Estimated by a model fitted to DFT

According to estimated r²SCAN+rVV10, a film of trigonal SrMg₂As₂(0001) on rhombohedral antimony triiodide (0001) has a separation work of 0.5 J/m². According to estimated r²SCAN+rVV10, P6/mmm VB2(10-11) on Fm-3m Na2O(111) (remark: this method failed a lab check: work of separation) has a separation work of 0.6 J/m². At the estimated r²SCAN+rVV10 level, a film of orthorhombic Ag₂BaSnSe₄(001) on orthorhombic strontium carbonate (101) shows a separation work of 0.4 J/m². According to estimated r²SCAN+rVV10, a film of tetragonal tungsten disilicide (001) on orthorhombic platinum silicide (101) has a separation work of 3 J/m². According to estimated r²SCAN+rVV10, a film of tetragonal cadmium tin phosphide (110) on PuBr3-type dysprosium chloride (010) has a separation work of 0.2 J/m². At the estimated r²SCAN+rVV10 level, a film of tetragonal TiAlN₂(110) [rock salt (100)] on tetragonal Cu₂ZnSiTe₄(001) (remark: this method failed a lab check: work of separation) shows a separation work of 1 J/m². At the estimated r²SCAN+rVV10 level, a film of L12 TmIn₃(110) on fcc copper(111) shows a separation work of 2.3 J/m². At the estimated r²SCAN+rVV10 level, a film of hexagonal Ta₅N₆(0001) on B32 LiGa(100) shows a separation work of 2.5 J/m².